1. HgBe3O4 in P-43m, interstitial Be, in the growth that favours it most: ML-r2SCAN+rVV10 with HSE06 band edges (remark: further charges may be stable) E_form (EF at midgap) 2.94 eV
2. Bi20Se3 in R-3m: ML-r2SCAN+rVV10 (remark: without LO-TO splitting) highest-frequency Γ mode without LO–TO splitting 144 cm-1
3. YBi7Mo4O24 in P1, (1-11) surface: ML-DFT (r2SCAN) γ_surf 0.57 J m⁻²
4. V4CaO8 in Cm: ML-DFT (r2SCAN) unscreened plasma frequency 0.61 eV